# Properties predicted by machine learning for materials that may not exist (not first-principles results)

VMgO₂ in R-3m, No. 166 was studied in ML-r2SCAN+U, where its vibrational Helmholtz free energy at 100 K equals 70 meV/atom.
Within ML-r²SCAN, Au₂ZrSc₃ in Pmc2₁, No. 26 is found to have a DFT+SOC formation energy of -0.7 eV atom⁻¹.
Co₃Fe₈CdTi₈O₁₇ in F-43m, No. 216 was studied in ML-r²SCAN, where its abs(P(E_F)) equals 60 %.
Within ML-r²SCAN, Pt₃V₂TlGdS₁₁ in P2₁/m, No. 11 is found to have a maximum polar-mode LO frequency ω_LO of 454 cm-1.
HfPdCuGa in F-43m was studied in ML-r²SCAN, where its unscreened free-carrier plasma energy ħω_p equals 4.3 eV.
RbLiCd3O4 in Cm was studied in ML-r²SCAN, where its effective hole mass for density of states calculations equals 4 m_e.
Ir2MnGe in P4/mmm was studied in ML-r²SCAN, where its optical reflectivity R at 650 nm equals 52 %.
Within ML-r²SCAN, BeHg₄S₅ in I-4, No. 82 is found to have a vibrational Helmholtz free energy at 600 K of -185 meV/atom.